Estimates for ideal, clean interfaces

Q: What does ML-estimated r2SCAN+rVV10 give for a film of silver gallium telluride (101) on barium zinc fluoride (110)?
A: The ideal work of separation (W_sep) is 0.46 J m-2.

Task: estimate the ML-estimated r2SCAN+rVV10 result for a film of scandium dodecaboride (110) on ZrMo2(110).
Answer: ideal work of separation (W_sep) 6.02 J m-2

Task: estimate the ML-estimated r2SCAN+rVV10 result for a film of gold(100) on LaMg3(110).
Answer: ideal work of separation (W_sep) 3.14 J m-2

Q: What does ML-estimated r2SCAN+rVV10 give for a film of SRO(100) on calcium(110)?
A: The ideal work of separation (W_sep) is 3.64 J m-2.

Task: estimate the ML-estimated r2SCAN+rVV10 result for a film of tungsten carbide (10-11) on cubic hafnium oxide (110) (remark: this method failed a lab check: work of separation).
Answer: ideal work of separation (W_sep) 2.12 J m-2

Q: What does ML-estimated r2SCAN+rVV10 give for a film of Ti2InN(10-10) on niobium arsenide (103)?
A: The ideal work of separation (W_sep) is 1.65 J m-2.

Task: estimate the ML-estimated r2SCAN+rVV10 result for a film of RbHoSe2(0001) on gallium germanium telluride (0001).
Answer: ideal work of separation (W_sep) 0.23 J m-2

Task: estimate the ML-estimated r2SCAN+rVV10 result for a film of PtAl(110) on MgCu2(100).
Answer: ideal work of separation (W_sep) 2.91 J m-2

Q: What does ML-estimated r2SCAN+rVV10 give for a film of Pt2Ge(11-21) on copper monotelluride (001)?
A: The ideal work of separation (W_sep) is 0.84 J m-2.

Task: estimate the ML-estimated r2SCAN+rVV10 result for a film of Ca3SnO(100) on osmium monosilicide (100).
Answer: ideal work of separation (W_sep) 2.03 J m-2

Task: estimate the ML-estimated r2SCAN+rVV10 result for a film of barium stannate (110) on copper(I) sulfide (101).
Answer: ideal work of separation (W_sep) 1.06 J m-2

Q: What does ML-estimated r2SCAN+rVV10 give for a film of Ta2GaC(0001) on Ba3Nb2O8(0001) (remark: this method failed a lab check: work of separation)?
A: The ideal work of separation (W_sep) is 0.55 J m-2.